Machine-learning estimates, not calculations

Formula & Space group & System & Theory & Remark & Result \\
\hline
c-AsB & - & complex formed by an interstitial vanadium atom and an interstitial K atom & ML-predicted HSE06 & shallow levels aren't counted & (1+/2+) charge transition level above the VBM 0.82 eV \\
α-Al2O3 & R-3c & Si(Al)–Ag(Al) & ML-estimated HSE06 & shallow levels aren't counted & (1−/0) charge transition level above the VBM 1.82 eV \\
monoclinic HfO2 & P2_1/c & La(Hf)–Ba(Hf) & ML-predicted HSE06 & shallow levels aren't counted & (0/1+) charge transition level above the VBM 0.48 eV \\
AlN & - & Co(i)–Y(Al) & estimated HSE06 & shallow levels aren't counted & (1+/2+) charge transition level above the VBM 1.66 eV \\
m-O2Zr & - & Cl(i)–W(Zr) & ML-estimated HSE06 & shallow levels aren't counted & (0/1+) charge transition level above the VBM 3.43 eV \\
hexagonal BN & - & Hf(B)–Ag(B) & surrogate HSE06 & shallow levels aren't counted & (1−/0) charge transition level above the VBM 2.28 eV \\